Formula & Symmetry & System & Method & Remark & Result \\
\hline
NdYS$_3$ & P2$_1$/m & - & ML-r2SCAN+rVV10 & - & electron effective mass 0.48 m_e \\
BaHfP2S8 & P-3 & - & ML-r2SCAN & - & hole mass 1.47 m_e \\
SrRhIrSn$_2$ & P4/nmm & (001) surface & ML-r2SCAN & - & surface energy 1.07 J/m2 \\
Er$_2$Pt/AlGaN$_2$(0001) stack & - & - & ML-r2SCAN & - & interface energy -0.10 J/m² \\
La$_2$Ni$_4$CuAl$_3$ & P-4m2 & - & ML-r2SCAN & - & bulk modulus 102 GPa \\
Tl$_5$V$_3$O$_{12}$ & Ia-3d & at T = 300 K & ML-r2SCAN+U & - & isotopically pure lattice thermal conductivity 0.67 W/(m K) \\
MgAl$_4$Cu$_7$ & P6/mmm & - & ML-r2SCAN & - & shear modulus 60 GPa \\
Np12NiPtSe8 & C2 & (30-1) surface & ML-r2SCAN & - & work function 2.97 eV \\
amorphous SiO2/HfO2 with an oxide layer of 75% Tl and 25% Ge & - & - & ML-r2SCAN & a learned potential made the glass; this method failed a lab check; the HfO2 is largely crystalline & threshold shift -1.059 V \\
a-SiLaON (23.8 at.% Si, 14 at.% La, 49.8 at.% O and 12.5 at.% N) & - & - & ML-r2SCAN & a learned potential made the glass & predicted gap with tail states 3.53 eV \\
BaSm$_2$PtO$_5$ & P4/mbm & N replacing O & ML-HSE06 & further charges may be stable; 4f levels left out & transition level above valence band (0/-1) 1.47 eV \\
HfZrN2O7 & Pna21 & - & ML-r2SCAN+U & - & electron effective mass 5.3 m_e \\
ScV$_6$Ru$_5$ & Cmmm & - & ML-r2SCAN & - & plasma frequency 3.54 eV \\
amorphous Zn38Sn36Ni26 oxide & - & - & ML-r2SCAN+rVV10 & a learned potential made the glass & Young's modulus 113 GPa \\
amorphous aluminum tantalum hafnium oxide (Ta/(Al+Ta+Hf) = 0.35, Hf/(Al+Ta+Hf) = 0.05) & - & - & ML-r2SCAN & a learned potential made the glass & static dielectric constant 12.1 \\
BiGaO$_3$ & R-3c & Bi-on-Ga antisite defect, growth conditions most conducive to defect formation & ML-r2SCAN with HSE06 band edges & further charges may be stable & formation energy with Fermi level in mid gap 2.12 eV \\
KLuZrO$_4$ & P-42$_1$m & neutral O vacancy, O-rich conditions & ML-r2SCAN & - & formation energy 6.67 eV \\
Be$_6$SnO$_8$ & Cc & - & ML-r2SCAN & - & formation energy -2.65 eV/atom \\
ScTeCl & Pmmn & - & ML-r2SCAN+rVV10 & - & predicted band gap 0.76 eV \\
Y$_2$Rh$_4$CuGa$_3$ & P-4m2 & - & ML-r2SCAN & - & plasma frequency 3.55 eV \\
CdSiTe$_3$ & I-42d & Cd-on-Si antisite defect & ML-r2SCAN+rVV10 with HSE06 band edges & further charges may be stable & transition level above valence band (+1/0) 0.18 eV \\
TmGaS$_3$ & Pna2$_1$ & (010) surface, from the bulk band edges & ML-HSE06 & 4f levels left out & ionization potential 7.47 eV \\
Y2W3Ge4 & P21/c & (110) surface & ML-r2SCAN & - & surface energy 1.66 J/m2 \\
Sr$_4$Ga$_3$Ge & Amm2 & (100) surface & ML-r2SCAN & - & work function 2.61 eV \\
cubic HfW$_2$O$_8$ & - & vanadium replacing Hf & ML-r2SCAN with HSE06 band edges & further charges may be stable & transition level above valence band (0/-1) 3.18 eV \\
Zr$_2$Pd$_3$Al & R-3m & (11-23) surface & ML-r2SCAN & - & surface energy 1.77 J/m2 \\
SrAg$_2$SnF$_8$ & P2/m & (101) surface & ML-r2SCAN & - & ionization potential 6.41 eV \\
La6Y3FeO16 & C2/c & at 300 K & ML-r2SCAN & - & isotopically pure lattice thermal conductivity 2.87 W/(m K) \\
ML SnSe supported on Sn(101) & - & - & ML-r2SCAN+rVV10 & - & unrelaxed work of separation 0.54 J/m² \\
Ti(0001) on ZrSiO4(100) (zircon structure) & - & - & ML-r2SCAN+rVV10 with HSE06 band edges & - & electron barrier 1.63 eV \\
Ge(111) covered by Si$_3$Ge(110) [diamond structure (100)], coincidence cell 2 & - & - & ML-r2SCAN+rVV10 & this method failed a lab check & work of separation 2.12 J/m² \\
LaInAl & Immm & (112) surface & ML-r2SCAN & - & surface energy 0.93 J/m2 \\